Learned estimates of DFT results (not calculations)

At the ML-r2SCAN+rVV10 level, Mg$_{4}$CdTe$_{5}$ (space group P3m1) shows a Debye temp. (from avg. phonon frequency) of 281 K. According to ML-r2SCAN meta-GGA, Rb$_{2}$SnGe$_{3}$O$_{9}$ (space group Pc) has a Debye temp. (from avg. phonon frequency) of 691 K.